# Predictions of a model fitted to DFT for real and hypothetical materials (not calculations)

formula & symmetry & theory & CBM effective mass [m_0] \\
\hline
TlBa2US5 & Immm & ML-r²SCAN+rVV10 & 5.1 \\